LiMnGeO4 (Imma), (121) surface, from the bulk band edges / ML-r2SCAN+U / valence band maximum below the vacuum level: 6.1 eV
Sn2V2O7 (P-1), (12-1) facet, from the bulk band edges / ML-HSE06 / valence band maximum below the vacuum level: 6.5 eV
SrCd2As2 (P-3m1), (0001) facet, from the bulk band edges / ML-r²SCAN / valence band maximum below the vacuum level: 4.3 eV
Tl2OsCl2F4 (C2/m), (31-2) facet, from the bulk band edges / ML-HSE06 / valence band maximum below the vacuum level: 6.6 eV
YLuAsPO8 (P21), (001) facet, from the bulk band edges / ML-HSE06 / valence band maximum below the vacuum level: 8.8 eV
ordered Mg0.25Hg0.75Se (I-42m), (001) facet, from the bulk band edges / ML-HSE06 / valence band maximum below the vacuum level: 5.9 eV
Ca2CuScO3Se (P4/nmm), (001) facet, from the bulk band edges / ML-HSE06 / valence band maximum below the vacuum level: 5.5 eV
YHfSbO6 (P-31c), (10-10) facet, from the bulk band edges / ML-r²SCAN / valence band maximum below the vacuum level: 6.7 eV
CdZn4TeSe4 (I-4m2), (001) facet, from the bulk band edges / ML-HSE06 / valence band maximum below the vacuum level: 5.6 eV
Rb2GeO2S (P-1), (101) facet, from the bulk band edges / ML-r²SCAN / valence band maximum below the vacuum level: 4.3 eV
Sr4Pu2Hf3Ni2O20 (P2/c), (10-1) facet, from the bulk band edges / ML-r²SCAN / valence band maximum below the vacuum level: 5.7 eV
BaSrBr2Cl2 (P-3m1), (10-12) facet, from the bulk band edges / ML-HSE06 / valence band maximum below the vacuum level: 7.3 eV
Zn6S5Se (C2/m), (10-1) facet, from the bulk band edges / ML-r2SCAN+rVV10 / valence band maximum below the vacuum level: 5.6 eV
LaYMo2N6 (C2/c), (112) surface, from the bulk band edges / ML-HSE06 / valence band maximum below the vacuum level: 6.2 eV
Be3Mn2WO9 (R-3m), (10-11) surface, from the bulk band edges / ML-r²SCAN / valence band maximum below the vacuum level: 6.0 eV
MnV2O6 (C2/m), (001) surface, from the bulk band edges / ML-HSE06 / valence band maximum below the vacuum level: 6.3 eV